The following values are all machine-learning estimates of the named functional's results, rather than calculations or measurements. Some random noise has been added.

The estimated r2SCAN number for the interfacial segregation energy (energy at the preferred interface site, taking the semiconductor interior as zero) of substitutional Te at the buried interface of VGe2 (CrSi2 type)-covered Si(001) (remark: an idealized interface) is about -2.1 eV.
With estimated r2SCAN, the segregation energy per atom (most stable interface position minus a position inside the semiconductor) for the Te_Si substitutional defect at the ScRh3 (relaxed from COD 2310176)/Si(001) interface (remark: an idealized interface) is about -1.84 eV.
For interstitial S at the buried interface of Ti2AlN-covered Si(001) (remark: an idealized interface), the interfacial segregation energy expected from estimated r2SCAN is -2.41 eV.
The estimated r2SCAN prediction for the interface segregation energy (referenced to the dopant inside the semiconductor, negative if the best interface site attracts it) of Mg on a host lattice site where Lu5Si3 (relaxed from COD 7222809) meets Si(001) (remark: an idealized interface) is -2.9 eV.
[estimated r2SCAN] The best-site segregation energy (interface minus semiconductor interior) for the As_Ge substitutional defect sitting between the Ru2Si film and the Ge(110) surface (remark: an idealized interface) is -0.9 eV.
